Surrogate-model predictions

KMgF₃ (110) with a W (110) overlayer | estimated r²SCAN+rVV10 (remark: this method failed a lab check: a work of adhesion's change between two substrates) | work of separation 0.73 J/m²
Sr₂Nb₂O₇ (010) covered by PbBi₂S₄ (001) | estimated r²SCAN+rVV10 | work of separation 0.33 J/m²
AgAlSe₂ (101) covered by TlInSe₂ (100) | estimated r²SCAN+rVV10 | work of separation 0.38 J/m²
PtTe₂ (0001) covered by ZrW₂ (111) | estimated r²SCAN+rVV10 | work of separation 2.61 J/m²
Fm-3m SrO(100) on P-3m1 MgCl2(0001) | estimated r²SCAN+rVV10 | work of separation 0.24 J/m²
ZnWO₄ (010) with a Pt (001) overlayer | estimated r²SCAN+rVV10 (remark: this method failed a lab check: a work of adhesion's change between two substrates) | work of separation 0.85 J/m²
ZnTe (110) covered by RuAs₂ (101) | estimated r²SCAN+rVV10 | work of separation 0.92 J/m²
BaF₂ (111) covered by hexagonal Si₃N₄ (0001) | estimated r²SCAN+rVV10 | work of separation 2.14 J/m²
P63/mmc BaNiO3(10-10) on P63mc BeO(0001)B | estimated r²SCAN+rVV10 | work of separation 1.33 J/m²
Pnma Ru2Si(100) on P63/mmc MoS2(0001) | estimated r²SCAN+rVV10 (remark: this method failed a lab check: work of separation) | work of separation 1.66 J/m²
F-43m GaAs(110) on R3m MoS2(0001) | estimated r²SCAN+rVV10 | work of separation 0.26 J/m²
t-ZrO₂ (100) covered by NaHF₂ (112̄0) | estimated r²SCAN+rVV10 | work of separation 1.18 J/m²
CuInS₂ (101) covered by AgScSe₂ (0001) | estimated r²SCAN+rVV10 | work of separation 0.75 J/m²
P21/m In6S7(100) on Pnma LaAsTe(001) | estimated r²SCAN+rVV10 | work of separation 0.77 J/m²
P4/mmm NbIr(101) on F-43m ZnTe(111)A | estimated r²SCAN+rVV10 (remark: this method failed a lab check: work of separation) | work of separation 1.68 J/m²
V₃Sn (100) covered by TmMg (110) | estimated r²SCAN+rVV10 | work of separation 2.78 J/m²
Ca-terminated CaTiO₃ (010) with a Pt (111) overlayer | estimated r²SCAN+rVV10 (remark: this method failed a lab check: a work of adhesion's change between two substrates) | work of separation 1.27 J/m²
P63/mmc Ru(10-10) on P42/mmc PtS(110) | estimated r²SCAN+rVV10 (remark: this method failed a lab check: work of separation) | work of separation 3.04 J/m²
TaSi₂ (101̄1) with a Mg (0001) overlayer | estimated r²SCAN+rVV10 (remark: this method has passed no lab check, and failed one on pairs that react) | work of separation 1.91 J/m²
SnF₃ (100) covered by MnO (100) | estimated r²SCAN+rVV10 | work of separation 0.83 J/m²
cubic CuI (110) covered by MgF₂ (110) | estimated r²SCAN+rVV10 | work of separation 0.18 J/m²
CuRhO₂ (101̄4) covered by TmIn₃ (100) | estimated r²SCAN+rVV10 (remark: this method failed a lab check: work of separation) | work of separation 3.28 J/m²
Fd-3m LiGa(100) on P4/nmm ThOTe(001) | estimated r²SCAN+rVV10 (remark: this method failed a lab check: work of separation) | work of separation 0.42 J/m²
Nb₃Si₂ (110) covered by TaRu (110) | estimated r²SCAN+rVV10 | work of separation 4.72 J/m²
Fm-3m ScS(100) on I4/mcm Zr2Ni(101) | estimated r²SCAN+rVV10 | work of separation 1.76 J/m²
Fm-3m Ca(111) on I4/m Ti5Se4(110) | estimated r²SCAN+rVV10 | work of separation 1.2 J/m²
Fm-3m KH(100) on Fm-3m LiCl(100) | estimated r²SCAN+rVV10 | work of separation 0.23 J/m²
Fe₃Al (110) covered by Nb₅Se₄ (110) | estimated r²SCAN+rVV10 | work of separation 2.06 J/m²
P-421c Pd4Se(100) on Fm-3m DyH2(110) | estimated r²SCAN+rVV10 | work of separation 3.12 J/m²
RuAs₂ (010) covered by PtTe₂ (0001) | estimated r²SCAN+rVV10 (remark: this method failed a lab check: work of separation) | work of separation 0.63 J/m²
Pm-3m AuZn(100) on Fm-3m Rb2TeCl6(100) | estimated r²SCAN+rVV10 (remark: this method failed a lab check: work of separation) | work of separation 0.32 J/m²
K₂PdCl₄ (001) covered by Ba₂PbO₄ (001) | estimated r²SCAN+rVV10 | work of separation 0.43 J/m²